Surrogate-model predictions

crystal  space group  case  theory  remark  result
cubic In2O3  -  Cu_i-H_i complex  surrogate DFT-HSE06  shallow levels aren't counted  (+2/+3) thermodynamic transition level above the valence band edge 1.03 eV
monoclinic ZrO2  P21/c  vacancy of O next to interstitial Li  ML-DFT-HSE06  shallow levels aren't counted  (+1/+3) thermodynamic transition level above the valence band edge 3.45 eV
2H-WS2  P63/mmc  Mo on W's site next to Sn on W's site  ML-DFT-HSE06  shallow levels aren't counted  (−2/−1) thermodynamic transition level above the valence band edge 0.6 eV
CuAu-I ordered GaInAs2  -  Ca_Ga-Y_Ga complex, an ordered alloy  estimated DFT-HSE06  shallow levels aren't counted  (−1/0) thermodynamic transition level above the valence band edge 0.08 eV
α-quartz SiO2  -  Ge_Si-I_O complex  ML-predicted DFT-HSE06  shallow levels aren't counted  (−1/0) thermodynamic transition level above the valence band edge 6.81 eV
ZnGaInO4  P2/m, No. 10  Ba_Zn-Lu_Zn complex, an ordered alloy  ML-predicted DFT-HSE06  shallow levels aren't counted  (+1/+2) thermodynamic transition level above the valence band edge 0.23 eV
baddeleyite-type HfO2  -  Si_O-Fe_i complex  estimated DFT-HSE06  shallow levels aren't counted  (−2/−1) thermodynamic transition level above the valence band edge 4.38 eV
diamond cubic Si  -  Cu_i-F_i complex  estimated DFT-HSE06  shallow levels aren't counted  (0/+2) thermodynamic transition level above the valence band edge 0.27 eV